Compound & Space group & System & Functional & Result \\
\hline
HfSbSe$_{3}$ & #11 & - & ML-r2SCAN+rVV10 & ε″ (interband, 3 eV) 9.4 \\
Sb$_{2}$Mg & #63 & - & ML-DFT (r2SCAN) & transverse acoustic velocity 1.80 km/s \\
LiGa$_{2}$F$_{6}$ & #136 & - & ML-DFT (r2SCAN) & phonon free energy F$_{ph}$(298 K) 18 meV/atom \\
tetragonal Cu2MnAlSe4 & I-4 & - & ML-r2SCAN+rVV10 & phonon free energy F$_{ph}$(200 K) 4.7 meV/atom \\
La$_{2}$AgCuO$_{2}$Se$_{2}$ & #115 & - & ML-DFT (r2SCAN) & band gap E$_{g}$ neglecting spin-orbit coupling (r2SCAN) 1.78 eV \\
Ca$_{2}$CrB$_{6}$ & #55 & (010) surface & ML-DFT (r2SCAN) & isotropic part of the surface stress tensor (positive for tension) 0.55 N/m \\
LiHg$_{2}$InS$_{4}$ & #8 & - & ML-hybrid DFT (HSE06) & estimated E$_{gap}$ with SO coupling 1.47 eV \\
GdPaGe$_{6}$Bi$_{2}$O$_{19}$ & #5 & - & ML-DFT (r2SCAN) & J$_{s}$ 0.220 T \\
Nb4Bi2Ir3Ru2 & Pmmm & - & ML-DFT (r2SCAN) & formation energy with SOC -0.28 eV per atom \\
Ac$_{2}$SnMoO$_{6}$ & #14 & - & ML-r2SCAN+U and HSE06 & I$_{IR}$ of the strongest band 1323 km/mol \\
Rb$_{3}$CuTe$_{2}$ & #167 & - & ML-hybrid DFT (HSE06) & estimated direct band gap 2.87 eV \\
Zn$_{2}$PdO$_{4}$ & #65 & (101) surface, from the bulk band edges & ML-DFT (r2SCAN) & conduction band minimum below the vacuum level 5.08 eV \\
CaLa$_{2}$Ir$_{4}$Sb$_{3}$ & #115 & - & ML-DFT (r2SCAN) & magnetization M 0.001 Bohr magnetons per atom \\
Ca6HgC3 & P21/m & - & ML-DFT (r2SCAN) & N(E$_{F}$) including spin-orbit coupling 0.423 per eV per atom \\
Ca$_{2}$As$_{2}$S$_{6}$ & #12 & - & ML-r2SCAN + spin-orbit coupling & spin splitting Δ$_{CB}$ 0.0 meV \\
Sc$_{6}$ZnSe$_{3}$S$_{2}$ & #12 & - & ML-DFT (r2SCAN) & ρ$_{0}$ × λ 22.2 ×10⁻¹⁶ Ω m² \\